Estimated by a model fitted to DFT

compound & functional & remark & work of separation [J/m²] \\
\hline
Fm-3m Au(111) on Pmna PdP2O6(010) & surrogate r2SCAN+rVV10 & this method failed a lab check: work of separation & 0.46 \\
cubic ZnS(110) covered by NdPt$_2$(110) & surrogate r2SCAN+rVV10 & this method failed a lab check: work of separation & 1.58 \\
Cmcm CaPtO3(011) on P-3m1 CaMg2N2(0001) & surrogate r2SCAN+rVV10 & - & 1.98 \\
Sn(100) covered by YMg(110) & surrogate r2SCAN+rVV10 & - & 2.07 \\
hexagonal Si$_3$N$_4$(10$\bar{1}$0) covered by VB$_2$(10$\bar{1}$1) & surrogate r2SCAN+rVV10 & this method failed a lab check: work of separation & 2.67 \\
Ta(100) covered by NiSb(0001) & surrogate r2SCAN+rVV10 & - & 4.98 \\
CaBr$_2$(110) covered by TmIn$_3$(110) & surrogate r2SCAN+rVV10 & this method failed a lab check: work of separation & 0.58 \\
Cr$_2$AlC(0001) covered by Nb$_3$Al$_2$C(100) & surrogate r2SCAN+rVV10 & - & 4.44 \\